Calculated results with some random noise added

When Hf migration by the interstitial mechanism in ZnTe (F-43m) (zinc-blende, charge +2) is calculated with approximate DFT-HSE06, the migration barrier (in all three dimensions) is 1.21 eV.

When the F_O-F_i complex in monoclinic zirconium oxide (P21/c, no. 14) is calculated with approximate DFT-HSE06 (remark: F_O–F_i can rearrange into a lower defect; the host may rearrange around F_i(0); F_i can rearrange into a lower defect), the binding energy (positive if they attract) (F_O(+1) + F_i(0) → F_O–F_i(+1)) is 0.18 eV.

We ran approximate DFT-HSE06 on the F_O-Y_Hf complex in hafnium zirconate (Pc, no. 7) (an ordered alloy) and found that its binding energy (positive if they attract) (F_O(+1) + Y_Hf(0) → F_O–Y_Hf(+1)) is 0.58 eV.

We ran approximate DFT-HSE06 on the As_Si-Vac_Ge complex in zinc-blende SiGe (an ordered alloy) (remark: As_Si–v_Ge(-2) can rearrange into a lower defect; v_Ge(-3) can rearrange into a lower defect) and found that its binding energy (positive if they attract) (As_Si(+1) + v_Ge(-3) → As_Si–v_Ge(-2)) is 2.24 eV.

When the Al_Ga-P_N complex in α-gallium mononitride is calculated with approximate DFT-HSE06, the binding energy (positive if they attract) (Al_Ga(0) + P_N(+1) → Al_Ga–P_N(+1)) is -0.13 eV.

We ran approximate DFT-HSE06 on the Ge_Si-Vac_Si complex in beta-trisilicon tetranitride (remark: Ge_Si–v_Si can rearrange into a lower defect) and found that its transition level above valence band (0/-1) is 1.98 eV.

We ran approximate DFT-HSE06 on the Ga_Al-Ge_Al complex in alpha-aluminium oxide (R-3c, no. 167) and found that its binding energy (positive if they attract) (Fermi level at mid-gap) is 0.09 eV.

We ran approximate DFT-HSE06 on N on O's site next to a vacancy of O in alpha-quartz SiO2 (P3221) (remark: N_O–v_O(0) has rearranged away from the named sites) and found that its binding energy (positive if they attract) (N_O(0) + v_O(0) → N_O–v_O(0)) is 2.14 eV.

When Sn on Si's site next to interstitial C in diamond cubic Si (Fd-3m) is calculated with approximate DFT-HSE06, the transition level above valence band (0/-1) is 1.42 eV.

We ran approximate DFT-HSE06 on Al on Ga's site next to Sn on In's site in InGaZnO4 (P2/m) (an ordered alloy) and found that its binding energy (positive if they attract) (Al_Ga(0) + Sn_In(+1) → Al_Ga–Sn_In(+1)) is 0.29 eV.

When the In_Hf-Lu_Hf complex in monoclinic hafnium dioxide (P21/c, no. 14) is calculated with approximate DFT-HSE06 (remark: the host may rearrange around In_Hf–Lu_Hf(0)), the binding energy (positive if they attract) (In_Hf(0) + Lu_Hf(0) → In_Hf–Lu_Hf(0)) is 1.45 eV.

We ran approximate DFT-HSE06 on the O_Se-P_Se complex in 2H-tungsten(IV) selenide (remark: at or just beyond a band edge in HSE06) and found that its transition level above valence band (+1/0) is -0.54 eV.

We ran approximate DFT-HSE06 on the N_O-Vac_Ga complex in β-gallia (remark: N_O–v_Ga can rearrange into a lower defect; v_Ga can rearrange into a lower defect) and found that its binding energy (positive if they attract) (between neutral defects) is 3.26 eV.

We ran approximate DFT-HSE06 on Ta_i diffusion in zinc-blende boron monoarsenide (q=0, unpaired electrons: 1) and found that its migration barrier (in all three dimensions) is 3.11 eV.

We ran approximate DFT-HSE06 on the Al_Ge-Si_Ge complex in quartz-type germanium oxide and found that its binding energy (positive if they attract) (Al_Ge(0) + Si_Ge(0) → Al_Ge–Si_Ge(0)) is -0.03 eV.

We ran approximate DFT-HSE06 on the C_Si-N_i complex in 4H-carborundum (remark: C_Si–N_i(+2) can rearrange into a lower defect; the host may rearrange around C_Si–N_i(+2); C_Si–N_i(+1) can rearrange into a lower defect; the host may rearrange around C_Si–N_i(+1); C_Si–N_i can rearrange into a lower defect) and found that its transition level above valence band (+2/+1) is 1.16 eV.

When Se on P's site next to Si on In's site in zinc-blende InP (F-43m) is calculated with approximate DFT-HSE06 (remark: at or just beyond a band edge in HSE06), the transition level above valence band (+2/0) is 1.38 eV.

We ran approximate DFT-HSE06 on the C_O-Mo_In complex in bixbyite indium sesquioxide (Ia-3, no. 206) (remark: C_O–Mo_In(+6) has rearranged away from the named sites; C_O–Mo_In(+6) may not be converged; the host may rearrange around C_O–Mo_In(+6); the host may rearrange around C_O(+4); a level of C_O–Mo_In may be missing) and found that its binding energy (positive if they attract) (C_O(+4) + Mo_In(+2) → C_O–Mo_In(+6)) is -2.56 eV.

When the F_O-Vac_La complex in rhombohedral perovskite lanthanum aluminum oxide is calculated with approximate DFT-HSE06, the transition level above valence band (-1/-2) is 0.6 eV.

When Sr on La's site next to Sr on La's site in hexagonal La2O3 (P-3m1) is calculated with approximate DFT-HSE06, the binding energy (positive if they attract) (Fermi level at mid-gap) is 0.15 eV.

We ran approximate DFT-HSE06 on Mg on Zn's site next to a vacancy of Zn in wurtzite ZnO (P63mc) and found that its transition level below conduction band (-1/-2) is 1.01 eV.

We ran approximate DFT-HSE06 on the F_O-Ti_Hf complex in hafnium(IV) silicate (I41/amd, no. 141) and found that its binding energy (positive if they attract) (Fermi level at the valence band's top) is -0.41 eV.

When S migration by the vacancy mechanism in Si2N2O (Cmc21) (orthorhombic, on N's site, paired with a vacancy of N, charge +2) is calculated with approximate DFT-r2SCAN (remark: At the highest saddle the closed shell isn't the lowest electronic state), the migration barrier (along [0 0 1]) is 4.49 eV.